Estimated by a model fitted to DFT

Within estimated DFT-HSE06, Ca on Zn's site next to Cl on O's site in wurtzite ZnO (space group P63mc) is found to have an association energy for p-type limit, E_F = E_v (positive means attraction) of -0.08 eV. Be on Ge's site next to Ti on Ge's site in alpha-quartz GeO2 (space group P3121) was studied in estimated DFT-HSE06 (remark: shallow levels aren't counted), where its (−1/−2) CTL above the VBM equals 2.97 eV. Migration of the I_{Te}–Vac_{Te} pair in zinc blende ZnTe (+3 charge state) was studied in surrogate DFT-HSE06, where its migration barrier equals 1.52 eV. The Fe_{Si}-Mo_{Si} complex in HfSiO4 (space group I4_1/amd) was studied in ML-DFT-HSE06, where its association energy for neutral pair from neutral constituents (positive means attraction) equals 2.64 eV. Interstitial Au diffusion in β-Ga2O3 (+2 charge state) was studied in ML-predicted DFT-HSE06, where its migration barrier equals 0.71 eV. Within estimated DFT-HSE06, the Sn_{Al}-O_{i} complex in wurtzite AlN (space group P6_3mc) is found to have an association energy for neutral pair from neutral constituents (positive means attraction) of 1.86 eV. The Mg_{Ga}-Cl_{i} complex in zinc blende GaP (space group F-43m) was studied in ML-DFT-HSE06 (remark: shallow levels aren't counted), where its (−1/−2) CTL above the VBM equals 1.55 eV. C migration by the interstitial mechanism in SiO2 (space group P3221) (α-quartz, charge -2) was studied in ML-DFT-r2SCAN, where its migration barrier equals 2.16 eV.